{"compound": "Nb2Ba2O7", "space_group": "Cmc21, No. 36", "system": "N_O defect, in the growth limit that most favours this defect", "method": "ML-r²SCAN with HSE06 band edges", "remark": "further charges may be stable", "formation energy with Fermi level in mid gap [eV]": 2.27}
{"compound": "Y2CH", "space_group": "R-3m, No. 166", "method": "ML-r2SCAN", "mean linear thermal expansion at 300 K [ppm/K]": 9.1}
{"compound": "InMgCsAs2", "space_group": "Pnma, No. 62", "method": "ML-HSE06+D3", "energy of formation [eV per atom]": -0.63}
{"compound": "KLuHgTe3", "space_group": "Cmcm", "system": "(010) surface", "method": "ML-r²SCAN+rVV10", "ionization potential [eV]": 3.24}